Surrogate-model predictions

{"formula": "Pnma YScO3(001) deposited on Amm2 BaTiO3(010)", "xc": "ML-estimated r2SCAN+rVV10", "work of interfacial separation [J/m2]": 2.76}
{"formula": "Pmmn Cu3Al(100) on Fm-3m Na2O(111)", "xc": "ML-estimated r2SCAN+rVV10", "remark": "this method failed a lab check: work of separation", "work of interfacial separation [J/m2]": 0.53}